ML-r2SCAN0 predicts that LiNaSi2O5 (P31c) (remark: without LO-TO splitting) has a top optical phonon of 1179 cm⁻¹.
ML-r2SCAN+U gives Cr3Nb3MnCaB2O21 (R-3) (remark: without LO-TO splitting) a top optical phonon of 1141 cm⁻¹.
ML-DFT-r2SCAN predicts that Mg4Al11Si4BN20 (P1) (remark: without LO-TO splitting) has a top optical phonon of 932 cm⁻¹.
ML-DFT-r2SCAN predicts that K4Ca4BeFe2H18 (C2) (remark: without LO-TO splitting) has a top optical phonon of 1820 cm⁻¹.
ML-DFT-r2SCAN predicts that RhIr7Cr3Ti (Pm-3n) (remark: without LO-TO splitting) has a top optical phonon of 271 cm⁻¹.
ML-DFT-r2SCAN predicts that Ba2SrAl4O9 (P-1) (remark: without LO-TO splitting) has a top optical phonon of 875 cm⁻¹.
ML-r2SCAN+rVV10 predicts that AgYBaSe3 (Cmcm) (remark: without LO-TO splitting) has a top optical phonon of 193 cm⁻¹.
ML-r2SCAN+rVV10 gives indium monosulfide (R3m) (remark: without LO-TO splitting) a top optical phonon of 296 cm⁻¹.
ML-DFT-r2SCAN predicts that ordered Mg0.5Zn0.5S (I-42d) (remark: without LO-TO splitting) has a top optical phonon of 355 cm⁻¹.
ML-r2SCAN+rVV10 gives CsMgPO4·6H2O (P6_3mc) (remark: without LO-TO splitting) a top optical phonon of 3600 cm⁻¹.
ML-r2SCAN+U predicts that BiCuO(PO4) (P2/m) (remark: without LO-TO splitting) has a top optical phonon of 1087 cm⁻¹.
ML-r2SCAN+rVV10 predicts that Cu2B2SbTeSe2 (Cc) (remark: without LO-TO splitting) has a top optical phonon of 668 cm⁻¹.
ML-DFT-r2SCAN gives ordered Al0.875Ga0.125Sn0.5Ge0.5P2 (P1) (remark: without LO-TO splitting) a top optical phonon of 437 cm⁻¹.
ML-r2SCAN+rVV10 gives ordered CaTe0.25Se0.75 (Pmm2) (remark: without LO-TO splitting) a top optical phonon of 220 cm⁻¹.
ML-r2SCANh predicts that LiCs2PO4 (Cmc2_1) (remark: without LO-TO splitting) has a top optical phonon of 1049 cm⁻¹.
ML-DFT-r2SCAN gives rubidium tantalate (Pm-3m) (remark: without LO-TO splitting) a top optical phonon of 451 cm⁻¹.
ML-r2SCAN+rVV10 gives C12H12Br2CdN2O2 (P-1) (remark: without LO-TO splitting) a top optical phonon of 3364 cm⁻¹.
ML-DFT-r2SCAN gives magnesium scandium sulfide (Cmc2_1) (remark: without LO-TO splitting) a top optical phonon of 386 cm⁻¹.
ML-DFT-r2SCAN predicts that ZnNa2B3P2O10 (P1) (remark: without LO-TO splitting) has a top optical phonon of 1496 cm⁻¹.
ML-DFT-r2SCAN predicts that TaFeAcSrO6 (Pm) (remark: without LO-TO splitting) has a top optical phonon of 775 cm⁻¹.
ML-r2SCANh predicts that TmGaO3 (P63cm) (remark: without LO-TO splitting) has a top optical phonon of 727 cm⁻¹.
ML-r2SCAN+rVV10 gives In2Ge4Te9 (Cmce) (remark: without LO-TO splitting) a top optical phonon of 237 cm⁻¹.
ML-r2SCANh gives barium antimonate (P-31m) (remark: without LO-TO splitting) a top optical phonon of 677 cm⁻¹.
ML-DFT-r2SCAN predicts that Ga2SbAsSe2 (Pbam) (remark: without LO-TO splitting) has a top optical phonon of 286 cm⁻¹.
ML-r2SCAN+rVV10 predicts that TlKSe3 (R-3m) (remark: without LO-TO splitting) has a top optical phonon of 234 cm⁻¹.
ML-DFT-r2SCAN predicts that SrV2O6 (C222) (remark: without LO-TO splitting) has a top optical phonon of 987 cm⁻¹.
ML-r2SCAN+U predicts that PbF4 (I4/mmm) (remark: without LO-TO splitting) has a top optical phonon of 580 cm⁻¹.
ML-r2SCAN+rVV10 gives C5H5ClCuN2O3 (C2/c) (remark: without LO-TO splitting) a top optical phonon of 3490 cm⁻¹.
ML-DFT-r2SCAN gives Sn3SbF9 (Pbcm) (remark: without LO-TO splitting) a top optical phonon of 544 cm⁻¹.
ML-r2SCAN+U gives MoMnBaO6 (P312) (remark: without LO-TO splitting) a top optical phonon of 754 cm⁻¹.
ML-DFT-r2SCAN gives IrCdS3 (R-3) (remark: without LO-TO splitting) a top optical phonon of 390 cm⁻¹.
ML-r2SCAN+U gives MoMnBa2O6 (I4/mmm) (remark: without LO-TO splitting) a top optical phonon of 775 cm⁻¹.